A fitted model's guesses for known or invented materials.

Calculations on Al on Te's site in CuAlTe2 (I-42d) (in the growth that favours it most) with ML-r2SCAN+rVV10 with HSE06 band edges (remark: further charges may be stable) yield a defect formation energy E^f for a mid-gap Fermi level of 3.42 eV. With ML-r2SCAN with HSE06 band edges, we obtain for a B self-interstitial in NaSnB6 (Cmce) (at the allowed chemical potentials that minimize its formation energy) (remark: further charges may be stable) a defect formation energy E^f for a mid-gap Fermi level of 3.82 eV. Calculations on a Na interstitial defect in ordered In0.125Ga0.875As (F-43m) with an ML model of the study of a defect (r2SCAN, against HSE06's band edges) (remark: further charges may be stable) yield a defect formation energy at mid-gap under the most favorable growth conditions of 1.11 eV. With ML-r2SCAN with HSE06 band edges, we obtain for Li on Cd's site in Ba3CdPtO6 (R-3c) (in the growth that favours it most) (remark: further charges may be stable) a defect formation energy E^f for a mid-gap Fermi level of -0.78 eV. Calculations on C substituting for Se in Cd3SeS2 (Fdd2) (at the allowed chemical potentials that minimize its formation energy) with ML-r2SCAN+rVV10 with HSE06 band edges (remark: further charges may be stable) yield a defect formation energy E^f for a mid-gap Fermi level of 4.43 eV. With an ML model of the study of a defect (r2SCAN, against HSE06's band edges), we obtain for N substituting for O in Ba7SrTi8O24 (I4mm) (remark: further charges may be stable) a defect formation energy at mid-gap under the most favorable growth conditions of 1.89 eV. Calculations on Cu vacancy in Cu2CdSnS4 (Pmn21) (in the growth that favours it most) with ML-r2SCAN with HSE06 band edges (remark: further charges may be stable) yield a defect formation energy E^f for a mid-gap Fermi level of 0.51 eV. Calculations on a Ga interstitial defect in β-magnesium silicide with an ML model of the study of a defect (r2SCAN, against HSE06's band edges) (remark: further charges may be stable) yield a defect formation energy at mid-gap under the most favorable growth conditions of 1.75 eV. With ML-r2SCAN+rVV10 with HSE06 band edges, we obtain for La substituting for Sr in Sr2ZnBiP (P2_1/m) (at the allowed chemical potentials that minimize its formation energy) (remark: further charges may be stable) a defect formation energy E^f for a mid-gap Fermi level of 0.66 eV. Calculations on Cl substituting for O in Tl4UO5 (I4/m) with an ML model of the study of a defect (r2SCAN, against HSE06's band edges) (remark: further charges may be stable) yield a defect formation energy at mid-gap under the most favorable growth conditions of 1.33 eV. With ML-r2SCAN+rVV10 with HSE06 band edges, we obtain for an In-on-Se antisite in In6As2Se5S (Cm) (at the allowed chemical potentials that minimize its formation energy) (remark: further charges may be stable) a defect formation energy E^f for a mid-gap Fermi level of 0.99 eV. Calculations on K vacancy in K5AuP2 (P63/mmc) (in the growth that favours it most) with ML-r2SCAN+rVV10 with HSE06 band edges (remark: further charges may be stable) yield a defect formation energy E^f for a mid-gap Fermi level of 0.60 eV.